Values estimated by a neural network (not simulated directly):

ordered Ba0.5Sr0.5As2O6 [#5], barium-site vacancy (V_Ba) by ML-r²SCAN with HSE06 band edges (remark: further charges may be stable) → (+/0) donor level above the valence band 1.13 eV
Be3N3Y [#223], yttrium-on-nitrogen antisite defect (Y_N) by ML-DD-RSH-CAM (remark: further charges may be stable) → (+/0) donor level above the valence band 2.62 eV
LaVO4 [I41/a], interstitial La by ML-r²SCAN with HSE06 band edges (remark: further charges may be stable) → (+/0) donor level above the valence band 3.51 eV
O10SnTa2Te [#1], carbon at the tin position (C_Sn) by ML-r²SCAN with HSE06 band edges (remark: further charges may be stable) → (+/0) donor level above the valence band 1.45 eV
Rh2O3(II)-type Cr2O3, oxygen-site vacancy (V_O) by ML-r²SCAN with HSE06 band edges (remark: further charges may be stable) → (+/0) donor level above the valence band 2.16 eV
BiO4Ta [#141], fluorine at the oxygen position (F_O) by ML-hybrid DFT (HSE06) (remark: further charges may be stable) → (+/0) donor level above the valence band 3.77 eV
DyGaO3 [#70], zirconium at the dysprosium position (Zr_Dy) by ML-DD-RSH-CAM (remark: further charges may be stable; 4f levels left out) → (+/0) donor level above the valence band 6.13 eV
FeTe2Pt7Au4S14 [P2/m], F on S's site by ML-DD-RSH-CAM (remark: further charges may be stable) → (+/0) donor level above the valence band 0.74 eV